ML-DFT-r2SCAN predicts that CoIrLaP2 in P-6, no. 174 has an elastic constant C12 of 108 GPa.
ML-DFT-r2SCAN gives Co2InNb2 in P4/mbm, no. 127 an elastic constant C12 of 121 GPa.
ML-DFT-r2SCAN gives Gd2Sb in I4/mmm, no. 139 an elastic constant C12 of 44 GPa.
ML-DFT-r2SCAN predicts that Fe2Nb5 in P6_3/mmc, no. 194 has an elastic constant C12 of 127 GPa.
ML-DFT-r2SCAN predicts that CEr2Rh6 in P4/mmm, no. 123 has an elastic constant C12 of 131 GPa.
ML-DFT-r2SCAN gives AlPd5Sc4 in P4/mmm, no. 123 an elastic constant C12 of 111 GPa.
ML-r2SCAN+rVV10 gives zinc iodide (ZnI2) in P-3m1, no. 164 an elastic constant C12 of 22 GPa.
ML-DFT-r2SCAN predicts that Ga6Nd in P4/nbm, no. 125 has an elastic constant C12 of 48 GPa.